Task: estimate the ML-r2SCAN+rVV10 result for a (103)-oriented orthorhombic BaAc2GeS2 surface in Pmmn.
Answer: workfunction 2.67 eV

Q: What does ML-r2SCAN meta-GGA give for trigonal CaZn4S5 in P3m1 (remark: without LO-TO splitting)?
A: The highest Γ-point phonon frequency is 386 cm^-1.

Q: What does ML-r2SCAN with HSE06 band edges give for the EuSi2–Si (111) interface, with Au segregation (remark: this method failed a lab check)?
A: The Ec − EF at the interface is 0.55 eV.

Q: What does ML-r2SCAN+rVV10 with HSE06 band edges give for Sb on Sn's site in SnSe2 in Fdd2 (in the growth that favours it most) (remark: further charges may be stable)?
A: The E_form (EF at midgap) is 0.75 eV.

Q: What does ML-HSE06 hybrid DFT give for a (100)-oriented cubic Mg3Sb2 surface in P2_13 (from the bulk band edges)?
A: The VBM depth below vacuum is 4.97 eV.

Task: estimate the ML-r2SCAN+rVV10 result for Be(0001) on MgF2(101) (rutile structure) (remark: this method failed a lab check).
Answer: reversible work per unit area to separate the interface into two free surfaces 0.36 J m-2

Task: estimate the ML-r2SCAN+rVV10 with HSE06 band edges result for the hexagonal WS2 (0001)/trigonal HfS2 (0001) interface.
Answer: valence-band offset (WS2 minus HfS2) 1.28 eV

Q: What does ML-HSE06 with spin–orbit coupling give for Si0.71875Ge0.21875Sn0.0625/Ge0.9375Sn0.0625 on Si(110) (remark: this method failed a lab check)?
A: The conduction-band offset (Ge0.9375Sn0.0625 minus Si0.71875Ge0.21875Sn0.0625) is 0.05 eV.

Q: What does ML-r2SCAN meta-GGA give for a (101)-oriented monoclinic TiTaP2 surface in P2_1/m?
A: The workfunction is 4.45 eV.

Q: What does ML-r2SCAN meta-GGA give for a neutral Te vacancy in cubic LuZr3Te in Pm-3m (tellurium chemical potential at its upper limit)?
A: The formation energy is 3.83 eV.

Q: What does ML-r2SCAN+rVV10 with HSE06 band edges give for a TiN (100) contact to single-layer SnSe2 (remark: this method failed a lab check)?
A: The Ec − EF at the interface is 0.01 eV.

Task: estimate the ML-HSE06 with spin–orbit coupling result for the AlP/In0.0625Al0.3125Ga0.625P heterojunction on GaP(001) (remark: this method failed a lab check).
Answer: valence-band offset (AlP minus In0.0625Al0.3125Ga0.625P) -0.45 eV

Q: What does an ML model of a dielectric-dependent hybrid with spin–orbit coupling give for the β-In0.5Ga1.5O3/β-Al0.5In0.25Ga1.25O3 heterojunction on β-Al0.5Ga1.5O3(−201) (remark: this method failed a lab check)?
A: The conduction-band offset (β-Al0.5In0.25Ga1.25O3 minus β-In0.5Ga1.5O3) is 0.47 eV.

Q: What does ML-r2SCAN meta-GGA give for Y5Mn2C7 in Cmmm?
A: The intrinsic resistivity at 300 K is 83 micro-ohm cm.

Q: What does ML-r2SCAN meta-GGA give for monoclinic La4Sc10AlCo8Rh3 in Cm?
A: The B0 is 74 GPa.

Q: What does ML-r2SCAN meta-GGA give for Ca2YAu2 in P4/mbm?
A: The plasma energy ħω_p is 2.85 eV.

Q: What does ML-r2SCAN meta-GGA give for a (010)-oriented orthorhombic Sr2AlInSi2N6 surface in Pmc2_1 (from the bulk band edges)?
A: The VBM depth below vacuum is 3.40 eV.

Task: estimate the ML-r2SCAN with hybrid band edges result for the single-layer WS2–a-Dy0.7Mg0.3O0.82N0.35 interface (remark: a learned potential made the glass; this method failed a lab check; 4f levels left out).
Answer: conduction band offset (Dy0.7Mg0.3O0.82N0.35 relative to WS2) 2.28 eV

Task: estimate the ML-r2SCAN+rVV10 result for a-Si–Se–S (23 at.% Si, 57 at.% Se and 20 at.% S) (remark: a learned potential made the glass).
Answer: elastic modulus 11.1 GPa

Task: estimate the ML-r2SCAN meta-GGA result for an YZr/a-SiO2 gate stack (remark: a learned potential made the glass; this method failed a lab check).
Answer: effective work function 3.21 eV

Q: What does ML-r2SCAN meta-GGA give for the ScIn3–Si (001) interface, with Er segregation?
A: The interfacial energy per unit area (γ_int) is 0.39 J m-2.

Task: estimate the ML-r2SCAN meta-GGA result for tetragonal Y5NiN4 in I4/m.
Answer: elastic shear modulus 92 GPa

Task: estimate the ML-r2SCAN+rVV10 with HSE06 band edges result for Pnma CaMnO3(010) on F-43m ZnS(111)A.
Answer: valence-band offset (CaMnO3 minus ZnS) -0.96 eV

Task: estimate the ML-HSE06 with spin–orbit coupling result for the In0.375Ga0.625As0.375P0.625/In0.0625Al0.75Ga0.1875As0.8125P0.1875 heterojunction on InP(001) (remark: this method failed a lab check).
Answer: valence-band offset (In0.375Ga0.625As0.375P0.625 minus In0.0625Al0.75Ga0.1875As0.8125P0.1875) 0.20 eV

Task: estimate the ML-HSE06 with spin–orbit coupling result for the In0.6875Ga0.3125P/Al0.8125Ga0.1875As heterojunction on InP(110) (remark: this method failed a lab check).
Answer: conduction-band offset (Al0.8125Ga0.1875As minus In0.6875Ga0.3125P) 0.51 eV

Q: What does ML-r2SCAN+rVV10 give for the Tl (0001)/CaF2 (111) interface (remark: this method failed a lab check)?
A: The reversible work per unit area to separate the interface into two free surfaces is 0.28 J m-2.

Q: What does ML-r2SCAN+rVV10 and HSE06 give for PdC10N2H10Cl2 in P-1?
A: The static dielectric constant is 3.96.

Q: What does ML-r2SCAN+rVV10 give for Fm-3m Pt(100) on I41/a BaWO4(001) (remark: this method failed a lab check)?
A: The work per unit area to separate the interface into two free surfaces is 0.85 J m-2.

Task: estimate the ML-r2SCAN+U result for rhombohedral MnGa2SnO6 in R3 (at a temperature of 300 K).
Answer: isotopically pure lattice thermal conductivity 8.4 W/mK

Task: estimate the ML-r2SCAN+rVV10 result for a-Si–Sb–Te (14 at.% Si, 47 at.% Sb and 39 at.% Te) (remark: a learned potential made the glass).
Answer: ΔEf 0.07 eV/atom

Task: estimate the ML-r2SCAN meta-GGA result for Co–Ca–B metallic glass (62 at.% Co, 24 at.% Ca and 14 at.% B) (remark: a learned potential made the glass; the modulus is about 15% above a fully relaxed glass's).
Answer: elastic modulus 72 GPa

Q: What does ML-r2SCAN meta-GGA give for MoSb on amorphous HfSiO4 (remark: a learned potential made the glass; this method failed a lab check)?
A: The effective work function is 4.67 eV.